Estimated by a model fitted to DFT

{"formula": "Fm-3m Ir(110) on Pm-3m FeNi3(110)", "xc": "surrogate r2SCAN+rVV10", "work of separation [J/m²]": 4.91}
{"formula": "P63/mmc Mo2GaC(10-10) on Fm-3m KCl(100)", "xc": "surrogate r2SCAN+rVV10", "remark": "this method failed a lab check: work of separation", "work of separation [J/m²]": 0.28}
{"formula": "Ce (111)/4H-type SiC (112̄0)", "xc": "surrogate r2SCAN+rVV10", "remark": "this method failed its lab check", "work of separation [J/m²]": 3.17}
{"formula": "YP (100) [Fm3̄m]/SrP (101̄0) [P6̄2m] interface", "xc": "surrogate r2SCAN+rVV10", "remark": "this method failed a lab check: work of separation", "work of separation [J/m²]": 1.04}
{"formula": "Fm-3m InTe(110) on P63/mmc Zn(10-10)", "xc": "surrogate r2SCAN+rVV10", "work of separation [J/m²]": 0.77}
{"formula": "W (110) [Im3̄m]/Ge (110) [Fd3̄m] interface", "xc": "surrogate r2SCAN+rVV10", "remark": "this method failed a lab check: work of separation", "work of separation [J/m²]": 3.51}
{"formula": "YH₂ (111) [Fm3̄m]/ZrTe₃ (001) [P2₁/m] interface", "xc": "surrogate r2SCAN+rVV10", "work of separation [J/m²]": 1.15}
{"formula": "P-3m1 CaMg2N2(0001) on R-3 ZnPdF6(0001)", "xc": "surrogate r2SCAN+rVV10", "work of separation [J/m²]": 3.1}
{"formula": "VH₂ (110) [Fm3̄m]/NbAs (001) [I4₁md] interface", "xc": "surrogate r2SCAN+rVV10", "work of separation [J/m²]": 3.59}
{"formula": "WP₂ (111) [Cmc2₁]/RbErS₂ (101̄4) [R3̄m] interface", "xc": "surrogate r2SCAN+rVV10", "remark": "this method failed a lab check: work of separation", "work of separation [J/m²]": 0.98}
{"formula": "FePt (101) [P4/mmm]/TlBiS₂ (0001) [R3̄m] interface", "xc": "surrogate r2SCAN+rVV10", "remark": "this method failed a lab check: work of separation", "work of separation [J/m²]": 0.69}
{"formula": "P63/mcm Y5Ge3(10-10) on P4/nmm SrHBr(001)", "xc": "surrogate r2SCAN+rVV10", "remark": "this method failed a lab check: work of separation", "work of separation [J/m²]": 0.47}
{"formula": "Li₂AgSb (110) [F4̄3m]/CaF₂ (110) [Fm3̄m] interface", "xc": "surrogate r2SCAN+rVV10", "work of separation [J/m²]": 0.93}
{"formula": "P-3m1 Sb2Te(0001) on Pnma TiB(001)", "xc": "surrogate r2SCAN+rVV10", "work of separation [J/m²]": 1.96}
{"formula": "TiN (100) [Fm3̄m]/PdCu₃ (100) [Pm3̄m] interface", "xc": "surrogate r2SCAN+rVV10", "work of separation [J/m²]": 1.96}
{"formula": "CuZn(110) on Nb2O5(100) (B-type pentoxide structure)", "xc": "surrogate r2SCAN+rVV10", "remark": "this method failed a lab check: a work of adhesion's change between two substrates", "work of separation [J/m²]": 0.88}
{"formula": "WC (101̄0) [P6̄m2]/SrHfO₃ (001) [Pnma] interface", "xc": "surrogate r2SCAN+rVV10", "remark": "this method failed a lab check: work of separation", "work of separation [J/m²]": 1.74}
{"formula": "TiAl (001) [P4/mmm]/Ce₂N₂Se (011̄1) [P3̄m1] interface", "xc": "surrogate r2SCAN+rVV10", "remark": "this method failed a lab check: work of separation", "work of separation [J/m²]": 2.88}
{"formula": "P4/mmm TiAlN2(001) [rock salt (100)] on Fm-3m LaMg3(110)", "xc": "surrogate r2SCAN+rVV10", "work of separation [J/m²]": 1.7}
{"formula": "YNiBi (110) [F4̄3m]/Mg₂Ge (110) [Fm3̄m] interface", "xc": "surrogate r2SCAN+rVV10", "work of separation [J/m²]": 1.88}
{"formula": "Ta₅Ge₃ (110) [I4/mcm]/Pd₂Ge (112̄1) [P6̄2m] interface", "xc": "surrogate r2SCAN+rVV10", "work of separation [J/m²]": 3.72}
{"formula": "Ag₂F (011̄1) [P3̄m1]/GaS (0001) [P6₃/mmc] interface", "xc": "surrogate r2SCAN+rVV10", "remark": "this method failed a lab check: work of separation", "work of separation [J/m²]": 0.52}
{"formula": "LaRh (010) [Cmcm]/Sr₃Ti₂O₇ (001) [I4/mmm] interface", "xc": "surrogate r2SCAN+rVV10", "remark": "this method failed a lab check: work of separation", "work of separation [J/m²]": 1.72}
{"formula": "Bi₂Ru₂O₇ (100) [Fd3̄m]/SiO₂ (110) [I4̄2d] interface", "xc": "surrogate r2SCAN+rVV10", "remark": "this method failed a lab check: work of separation", "work of separation [J/m²]": 2.47}